Estimated by a model fitted to DFT

crystal, symmetry, case, method, remark, result
theta-Al2O3, C2/m, antisite Al on the O sublattice adjacent to the Li interstitial, ML-estimated HSE06, shallow levels aren't counted, (0/2-) CTL below the CBM 0.14 eV
4H-SiC, -, P atom occupying a C lattice site adjacent to an Y atom occupying a Si lattice site, ML-estimated HSE06, -, complex binding energy for (P_C-Y_Si)• from P_C• + Y_Si× (isolated defects minus complex) 0.22 eV
molybdenite (MoS2), P6_3/mmc, Re atom occupying a Mo lattice site adjacent to the Cl interstitial, estimated HSE06, -, complex binding energy for neutral defects (isolated defects minus complex) 0.66 eV
wurtzite BeO, -, As atom occupying a Be lattice site adjacent to a Zr atom occupying a Be lattice site, estimated HSE06, -, complex binding energy for (As_Be-Zr_Be)′′′′ from As_Be′′′ + Zr_Be′ (isolated defects minus complex) 1.56 eV
monoclinic Hf1 O4 Zr1, Pc, "Cu atom occupying a Zr lattice site adjacent to antisite Hf on the O sublattice, compositionally ordered alloy", ML-HSE06, -, complex binding energy for (Cu_Zr-Hf_O)′′′′ from Cu_Zr′′′ + Hf_O′ (isolated defects minus complex) 1.3 eV
Ge, -, "V_Ge-mediated Sb_Ge diffusion, 2- charge state", ML-predicted r2SCAN, -, migration barrier 0.92 eV
zinc-blende BAs, -, "V_B-mediated Ba_B diffusion, 4- charge state", ML-r2SCAN, -, migration barrier 3.87 eV
cubic B1 N1, F-43m, Cd atom occupying a B lattice site adjacent to the F interstitial, estimated HSE06, shallow levels aren't counted, (-/2-) CTL above the VBM 2.43 eV
Al, -, V_Al-mediated Hf_Al diffusion, estimated r2SCAN, -, migration barrier 1.67 eV
sinoite (Si2N2O), -, As atom occupying a N lattice site adjacent to a B atom occupying a Si lattice site, ML-predicted HSE06, shallow levels aren't counted, (3+/2+) CTL above the VBM 0.25 eV
quartz (SiO2), P3_221, C atom occupying a Si lattice site adjacent to the Fe interstitial, ML-HSE06, -, complex binding energy for (C_Si-Fe_i)•• from C_Si× + Fe_i•• (isolated defects minus complex) 1.52 eV
zinc-blende ZnS, F-43m, Ag on Zn's site next to As on S's site, ML-predicted HSE06, shallow levels aren't counted, (0/-) CTL above the VBM 1.06 eV